Estimates, from a fitted model

Columns: ML-estimated Debye temperature [K]; ML-estimated enthalpy of formation [eV/atom]; ML-estimated Young's modulus [GPa]; ML-estimated average atomic volume [Å³ per atom]
Si2Pb: 260 0.21 81 25.3
TbCuSb (terbium copper antimonide): 288 -0.78 117 21.9
Ce2Si5Pd3: 340 -0.86 162 17.70
LaGeRh3 (P4/nmm): 277 -0.74 133 17.33
Ge5Ni3La2: 334 -0.71 139 17.78
Sr3SeS2: 300 -2.43 81 28.1
Tb2Ba2O5 (terbium barium oxide): 322 -3.45 126 17.75
Ca3CrN3H: 468 -1.01 116 13.97
Zr3GeC2: 560 -1.02 282 15.05
ScCoP4: 605 -0.76 220 14.97
CoAs4Ru3 (P213): 375 -0.31 210 14.75
Sr2Ga3 intermetallic: 268 -0.47 65 26.8
Cu2Fe2Ti4O13 (copper iron titanium oxide): 527 -2.44 181 10.77
Ta0.5V0.5C (tantalum vanadium carbide): 692 -0.65 495 10.14
Li4Yb3Sb4: 210 -0.93 59 23.7
Zn3Ga2Si3O12: 594 -2.57 203 9.90